Values estimated by a neural network:

ML-G0W0 with spin-orbit coupling gives barium pentafluoroaluminate (BaAlF<sub>5</sub>) in Fdd2, no. 43 an estimated bandgap energy of 11.18 eV. ML-DD-r2SCANH with spin-orbit coupling predicts that Cr<sub>4</sub>Ge<sub>5</sub>Bi<sub>6</sub>O<sub>25</sub> in C2/m, no. 12 has an estimated bandgap energy of 3.77 eV. ML-DD-r2SCANH with spin-orbit coupling gives Cs<sub>2</sub>TeOS in Cc, no. 9 an estimated bandgap energy of 3.14 eV. ML-GW (G₀W₀@r2SCAN) gives Au<sub>3</sub>Sb(NO<sub>2</sub>)<sub>4</sub>(NO<sub>3</sub>)<sub>16</sub> in P-1, no. 2 an estimated bandgap energy of 4.95 eV.